MnMg₂GeO₆ (space group P2₁/c)
functional: ML-r2SCAN+U shifted to the HSE06 gap
refractive index at 589 nm: 2.26

cesium lithium radium bromide CsLiRaBr₄ (space group P2₁/m)
functional: ML-r2SCAN+rVV10 shifted to the HSE06 gap
refractive index at 589 nm: 1.79

GdBe₂Al₅O₁₁ (space group Pna2₁)
functional: ML-r2SCAN shifted to the HSE06 gap
refractive index at 589 nm: 1.76

TiFeP₃O₁₁ (space group R3̄c)
functional: ML-r2SCAN+U shifted to the HSE06 gap
refractive index at 589 nm: 1.87